Estimates for ideal, clean interfaces

estimated r2SCAN+rVV10 predicts that trigonal SrMg2Sb2 (10-11)/rhombohedral GeSb2Te4 (0001) has a work of separation of 0.35 J/m². estimated r2SCAN+rVV10 gives cubic Al (111)/cubic YPt2 (111) a work of separation of 3.82 J/m². estimated r2SCAN+rVV10 predicts that P63/mmc MnSb(10-10) on P-3m1 Mg3Sb2(0001) (remark: this method failed a lab check: work of separation) has a work of separation of 0.75 J/m². estimated r2SCAN+rVV10 gives cubic LaSe (100)/cubic TlCl (100) (remark: this method failed a lab check: work of separation) a work of separation of 0.56 J/m².